{"compound": "monoclinic Cu2Al2O3S", "space_group": "C2", "system": "Mg_Cu center", "method": "an ML model of the study of a defect (r2SCAN+rVV10, against HSE06's band edges)", "remark": "further charges may be stable", "mid-gap defect formation energy in the most favourable chemical-potential limit [eV]": 1.9}
{"compound": "zinc orthosilicate-II", "system": "Be_i center", "method": "an ML model of the study of a defect (r2SCAN, against HSE06's band edges, with one trapped carrier's self-interaction removed)", "remark": "further charges may be stable", "mid-gap defect formation energy in the most favourable chemical-potential limit [eV]": 0.9}
{"compound": "triclinic antimony oxysulfide", "space_group": "P-1", "system": "H_i center, in the growth that favours it most", "method": "ML-r2SCAN+rVV10 with HSE06 band edges", "remark": "further charges may be stable", "defect formation energy E^f for a mid-gap Fermi level [eV]": 0.5}
{"compound": "triclinic SrZr(PO4)2", "space_group": "P-1", "system": "H_i center, in the growth that favours it most", "method": "ML-r2SCAN with HSE06 band edges", "remark": "further charges may be stable", "defect formation energy E^f for a mid-gap Fermi level [eV]": 0.9}
{"compound": "enargite-type copper selenophosphate", "system": "H_i center", "method": "an ML model of the study of a defect (r2SCAN, against HSE06's band edges)", "remark": "further charges may be stable", "mid-gap defect formation energy in the most favourable chemical-potential limit [eV]": 1.7}
{"compound": "InAl2N3", "space_group": "Cc", "system": "In vacancy, in the growth that favours it most", "method": "ML-r2SCAN with HSE06 band edges", "remark": "further charges may be stable", "defect formation energy E^f for a mid-gap Fermi level [eV]": 6.2}
{"compound": "ScIn2(BO3)3", "space_group": "C2/c", "system": "Sc vacancy, in the growth that favours it most", "method": "ML-r2SCAN with HSE06 band edges", "remark": "further charges may be stable", "defect formation energy E^f for a mid-gap Fermi level [eV]": 4.0}
{"compound": "rhombohedral CdInAsS", "space_group": "R3m", "system": "H_i center, in the growth that favours it most", "method": "ML-r2SCAN+rVV10 with HSE06 band edges", "remark": "further charges may be stable", "defect formation energy E^f for a mid-gap Fermi level [eV]": 1.3}
{"compound": "gamma-magnesium orthogermanate", "system": "Al_Mg center", "method": "an ML model of the study of a defect (r2SCAN, against HSE06's band edges, with one trapped carrier's self-interaction removed)", "remark": "further charges may be stable", "mid-gap defect formation energy in the most favourable chemical-potential limit [eV]": -0.5}
{"compound": "monoclinic Sr2MgTeO6", "space_group": "C2/m", "system": "H_i center, in the growth that favours it most", "method": "ML-r2SCAN with HSE06 band edges", "remark": "further charges may be stable", "defect formation energy E^f for a mid-gap Fermi level [eV]": 0.9}
{"compound": "tetragonal scandium orthoaluminate", "space_group": "P4/n", "system": "Te_O center, in the growth that favours it most", "method": "ML-r2SCAN with HSE06 band edges", "remark": "further charges may be stable", "defect formation energy E^f for a mid-gap Fermi level [eV]": 3.9}
{"compound": "triclinic In8Se3S9", "space_group": "P-1", "system": "S_In center, in the growth that favours it most", "method": "ML-r2SCAN+rVV10 with HSE06 band edges", "remark": "further charges may be stable", "defect formation energy E^f for a mid-gap Fermi level [eV]": 1.7}
{"compound": "tetragonal Ag2InGaSe4", "space_group": "I-4", "system": "V_Ga center, in the growth that favours it most", "method": "ML-r2SCAN+rVV10 with HSE06 band edges", "remark": "further charges may be stable", "defect formation energy E^f for a mid-gap Fermi level [eV]": 1.9}
{"compound": "cubic Zn2Ni3SbO8", "space_group": "P4_332", "system": "V_Ni center, in the growth that favours it most", "method": "ML-r2SCAN with HSE06 band edges", "remark": "further charges may be stable", "defect formation energy E^f for a mid-gap Fermi level [eV]": 3.1}
{"compound": "cubic scandium tungstate", "space_group": "P2_13", "system": "Fe_Sc center", "method": "an ML model of the study of a defect (r2SCAN, against HSE06's band edges)", "remark": "further charges may be stable", "mid-gap defect formation energy in the most favourable chemical-potential limit [eV]": 0.5}
{"compound": "orthorhombic GaAl4Sb5", "space_group": "Imm2", "system": "Ag_Ga center, in the growth that favours it most", "method": "ML-r2SCAN+rVV10 with HSE06 band edges", "remark": "further charges may be stable", "defect formation energy E^f for a mid-gap Fermi level [eV]": 1.0}
{"compound": "In3O4", "space_group": "R3m", "system": "interstitial Li", "method": "an ML model of the study of a defect (r2SCAN, against HSE06's band edges)", "remark": "further charges may be stable", "mid-gap defect formation energy in the most favourable chemical-potential limit [eV]": 0.3}
{"compound": "tetragonal Ga2SbAs", "space_group": "P-4m2", "system": "Ge_Sb center, in the growth that favours it most", "method": "ML-r2SCAN+rVV10 with HSE06 band edges", "remark": "further charges may be stable", "defect formation energy E^f for a mid-gap Fermi level [eV]": -0.1}
{"compound": "trigonal Cs8Cd7HgI24", "space_group": "P3", "system": "V_Cd center, in the growth that favours it most", "method": "ML-r2SCAN+rVV10 with HSE06 band edges", "remark": "further charges may be stable", "defect formation energy E^f for a mid-gap Fermi level [eV]": 1.2}
{"compound": "BaY2Si3O10", "space_group": "P-1", "system": "C on O's site, in the growth that favours it most", "method": "ML-r2SCAN with HSE06 band edges", "remark": "further charges may be stable", "defect formation energy E^f for a mid-gap Fermi level [eV]": 4.0}
{"compound": "InSn2AgS4", "space_group": "I-42m", "system": "Pr atom occupying an In lattice site, in the growth that favours it most", "method": "ML-r2SCAN+rVV10 with HSE06 band edges", "remark": "further charges may be stable", "defect formation energy E^f for a mid-gap Fermi level [eV]": 1.0}
{"compound": "monoclinic Ag2ZnIn2S5", "space_group": "Cm", "system": "P_S center", "method": "an ML model of the study of a defect (r2SCAN, against HSE06's band edges)", "remark": "further charges may be stable", "mid-gap defect formation energy in the most favourable chemical-potential limit [eV]": 1.0}
{"compound": "trigonal GeSi3O8", "space_group": "P3_221", "system": "Pt_i center", "method": "an ML model of the study of a defect (r2SCAN, against HSE06's band edges)", "remark": "further charges may be stable", "mid-gap defect formation energy in the most favourable chemical-potential limit [eV]": 4.0}
{"compound": "tetragonal bismuth orthotantalate", "space_group": "I4_1/amd", "system": "Ta_Bi center, in the growth that favours it most", "method": "ML-r2SCAN with HSE06 band edges", "remark": "further charges may be stable", "defect formation energy E^f for a mid-gap Fermi level [eV]": 1.0}